# Values estimated by a neural network for materials that may not exist (not first-principles results)

A (0001)-oriented surface of Sr3As4O12Cl2 (space group No. 147) was studied in ML-r²SCAN+rVV10, where its ionization potential equals 8.26 eV.
The (102) surface of Bi3RuNb12O36 (space group P1) was studied in ML-r2SCAN, where its ionization potential equals 5.74 eV.
Within ML-r2SCAN, a (0001)-oriented surface of sulfuric anhydride (space group No. 164) is found to have an ionization potential of 9.48 eV.
The (001) surface of Ba2CaI3Cl3 (space group P-1) was studied in ML-r²SCAN+rVV10, where its ionization potential equals 6.67 eV.
The (100) surface of Li2CdTiO4 (space group I-4m2) was studied in ML-r2SCAN, where its ionization potential equals 5.38 eV.
The (001) surface of Pr2MgGa2GeN6 (space group C2/c) was studied in ML-r²SCAN+rVV10 (remark: 4f levels left out), where its ionization potential equals 4.55 eV.
Within ML-r²SCAN+rVV10, a (111)-oriented surface of NbNOF6 (space group No. 199) is found to have an ionization potential of 9.85 eV.
A (011)-oriented surface of BiMoO4 (space group No. 14) was studied in ML-r2SCAN, where its ionization potential equals 5.21 eV.
The (11-20) surface of HgGaSbTe (space group R3m) was studied in ML-r²SCAN+rVV10, where its ionization potential equals 4.95 eV.
Within ML-r2SCAN, a (10-10)-oriented surface of InAl2N3 (space group No. 186) is found to have an ionization potential of 5.19 eV.
Within ML-r2SCAN, a (100)-oriented surface of trilithium vanadate (space group No. 136) is found to have an ionization potential of 6.33 eV.
Within ML-r2SCAN, a (101)-oriented surface of Fr4PbO4 (space group No. 2) is found to have an ionization potential of 3.08 eV.
The (116) surface of CaHfV2O8 (space group I-4m2) was studied in ML-r²SCAN+rVV10, where its ionization potential equals 7.37 eV.
Within ML-r²SCAN+rVV10, a (11-26)-oriented surface of W2SeO9 (space group No. 165) is found to have an ionization potential of 8.30 eV.
Within ML-r2SCAN, a (110)-oriented surface of MgAl3GeN5 (space group No. 20) is found to have an ionization potential of 5.56 eV.
Within ML-r2SCAN, the (001) surface of ScTiSbO6 (space group Cmmm) is found to have an ionization potential of 6.64 eV.
A (0001)-oriented surface of Na7O3Br (space group No. 164) was studied in ML-r2SCAN, where its ionization potential equals 4.17 eV.
The (010) surface of P4Se3 (space group Pnma) was studied in ML-r²SCAN+rVV10, where its ionization potential equals 5.94 eV.
Within ML-r2SCAN, a (010)-oriented surface of Ba2AlIrO6 (space group No. 8) is found to have an ionization potential of 4.50 eV.
The (130) surface of PbGe15O32 (space group C2) was studied in ML-r2SCAN, where its ionization potential equals 7.60 eV.
A (111)-oriented surface of C5H8OSr2F4 (space group No. 15) was studied in ML-r²SCAN+rVV10, where its ionization potential equals 5.94 eV.
Within ML-r2SCAN, the (001) surface of RbTiBr4 (space group P4/nmm) is found to have an ionization potential of 4.66 eV.
Within ML-r2SCAN, the (0001) surface of BeAlPTe (space group R3m) is found to have an ionization potential of 5.27 eV.
Within ML-r²SCAN+rVV10, a (100)-oriented surface of Ti4O9 (space group No. 11) is found to have an ionization potential of 7.52 eV.
Within ML-r2SCAN, the (01-12) surface of NdYB2N4 (space group R32) (remark: 4f levels left out) is found to have an ionization potential of 3.23 eV.
A (103)-oriented surface of Ca2HgCdMo4O16 (space group No. 81) was studied in ML-r²SCAN+rVV10, where its ionization potential equals 7.51 eV.
A (110)-oriented surface of Hf3Ni3Bi4 (space group No. 220) was studied in ML-r²SCAN+rVV10, where its ionization potential equals 4.51 eV.
The (20-1) surface of Zn2As2O7 (space group C2/m) was studied in ML-r2SCAN, where its ionization potential equals 8.12 eV.
Within ML-r²SCAN+rVV10, a (10-11)-oriented surface of MgAl2Te2S2 (space group No. 166) is found to have an ionization potential of 5.91 eV.
Within ML-r2SCAN, a (201)-oriented surface of LiCu2PO4 (space group No. 64) is found to have an ionization potential of 4.66 eV.
Within ML-r2SCAN, the (10-2) surface of C17H12BrNO (space group P-1) is found to have an ionization potential of 5.31 eV.
A (11-20)-oriented surface of sodium tetraselenoantimonate (space group No. 161) was studied in ML-r2SCAN, where its ionization potential equals 4.73 eV.